# Estimates from a network trained on simulations for known or invented materials

Ca₂Ni₄AsGe₃ (space group No. 115)
functional: ML-DFT (r2SCAN)
second-order elastic constant C12: 55 GPa

ZrRuC2 (space group P4/mmm)
functional: ML-DFT (r2SCAN)
second-order elastic constant C12: 167 GPa

LaCo₄Ge₂ (space group No. 136)
functional: ML-DFT (r2SCAN)
second-order elastic constant C12: 101 GPa

RhPd₄Pb₅ (space group No. 123)
functional: ML-DFT (r2SCAN)
second-order elastic constant C12: 93 GPa

CaCu3Cr2Pa2O12 (space group Pn-3)
functional: ML-r2SCAN+U
second-order elastic constant C12: 136 GPa

AlGa₆Fe₃Ge₂Te₄Pt₁₆ (space group No. 156)
functional: ML-DFT (r2SCAN)
second-order elastic constant C12: 94 GPa

AgTi(SO₄)₂ (space group No. 12)
functional: ML-r2SCAN+U
second-order elastic constant C12: 34 GPa

Zr₅FeCuGe₄Au₂ (space group No. 187)
functional: ML-DFT (r2SCAN)
second-order elastic constant C12: 108 GPa

Sr₇As₂SbO₂ (space group No. 139)
functional: ML-r2SCAN+rVV10
second-order elastic constant C12: 28 GPa

Rb₂KGaF₆ (space group No. 225)
functional: ML-r2SCAN+U
second-order elastic constant C12: 18 GPa

Zr₄IrGe (space group No. 97)
functional: ML-DFT (r2SCAN)
second-order elastic constant C12: 112 GPa

Eu₈In₂P (space group No. 12)
functional: ML-DFT (r2SCAN)
second-order elastic constant C12: 19 GPa

AgCu₂ (space group No. 123)
functional: ML-DFT (r2SCAN)
second-order elastic constant C12: 97 GPa

Sr₇Ca₁₀AlBi₁₄As₃Rh₇ (space group No. 12)
functional: ML-r2SCAN+rVV10 and r2SCAN
second-order elastic constant C12: 35 GPa

TaPd8 (space group I4/mmm)
functional: ML-DFT (r2SCAN)
second-order elastic constant C12: 110 GPa

Zr₃Ta₃Si₂B (space group No. 6)
functional: ML-DFT (r2SCAN)
second-order elastic constant C12: 114 GPa

WSeS (space group P-3m1)
functional: ML-r2SCAN+rVV10
second-order elastic constant C12: 52 GPa

Mg₉Ge₆As₅ (space group No. 157)
functional: ML-r2SCAN+rVV10
second-order elastic constant C12: 44 GPa

MgSnO2S (space group P4mm)
functional: ML-DFT (r2SCAN)
second-order elastic constant C12: 88 GPa

SrZr₄Mg (space group No. 64)
functional: ML-DFT (r2SCAN)
second-order elastic constant C12: 32 GPa

Sr₆La₂Ga₄O₁₅ (space group No. 5)
functional: ML-DFT (r2SCAN)
second-order elastic constant C12: 64 GPa

Ca₆ZnAl₂ (space group No. 161)
functional: ML-DFT (r2SCAN)
second-order elastic constant C12: 17 GPa

ZrAl₈ (space group No. 139)
functional: ML-DFT (r2SCAN)
second-order elastic constant C12: 73 GPa

InGa₂Ta (space group No. 123)
functional: ML-DFT (r2SCAN)
second-order elastic constant C12: 88 GPa